Machine-learning estimates, not calculations

α-Al2O3, Y_Al-Mn_i complex by ML-predicted HSE06 => binding energy (positive if they attract) (Fermi level at mid-gap) 0.25 eV
diamond cubic Si, nearest-neighbor pair of a Ni interstitial and interstitial Co by ML-estimated HSE06 => energy lowering upon pairing, Co_i(0) + Ni_i(0) → Co_i–Ni_i(0) 0.18 eV
monoclinic Ga2O3, selenium at an oxygen site beside sulfur in place of one oxygen atom by ML-estimated HSE06 => charge-conserving binding energy for S_O(+2) + Se_O(0) → S_O–Se_O(+2) 0.79 eV
zinc-blende GaAs (space group F-43m), extra Be atom between lattice sites immediately neighbouring an extra F atom between lattice sites by ML-HSE06 => binding energy associated with Be_i(+2) + F_i(-1) → Be_i–F_i(+1) 1.09 eV
zircon-type HfSiO4, C in place of one Si atom next to a Zr_Si substitution by estimated HSE06 => binding energy (positive if they attract) (Fermi level at the valence band's top) 0.39 eV
α-quartz SiO2, single Li atom replacing Si and Hf occupying one Si site on neighbouring sites by ML-estimated HSE06 => binding energy (positive if they attract) (Hf_Si(0) + Li_Si(-1) → Hf_Si–Li_Si(-1)) 1.76 eV
C-type Sc2O3, Hf on Sc's site next to Ta on Sc's site by surrogate HSE06 => complex binding energy for total charge +1 0.19 eV
4H-SiC, single Mg atom replacing Si as a nearest neighbour of substitutional Sn on the C site by ML-HSE06 => association energy for Mg_Si(+1) + Sn_C(+1) → Mg_Si–Sn_C(+2) 2.42 eV
rutile TiO2, one Se atom in place of a host O atom paired with Zr substituting for Ti at nearest-neighbour distance by ML-predicted HSE06 => binding energy when E_F lies at the host's own trapped hole's level 0.11 eV
wurtzite BeO (space group P63mc), nearest-neighbour pair of a single O vacancy and the Ta-on-Be substitution by ML-estimated HSE06 => energy released by the reaction Ta_Be(+2) + v_O(0) → Ta_Be–v_O(+2) 2.5 eV
o-HfO2 (space group Pca21), Hf interstitial beside substitutional Be on the Hf sublattice by ML-predicted HSE06 => Fermi-level-dependent binding energy at the conduction band's bottom 0.2 eV
rhombohedral LaAlO3 (space group R-3c), Cl at an O site paired with In on the La site by ML-predicted HSE06 => binding energy for all-neutral constituents 0.56 eV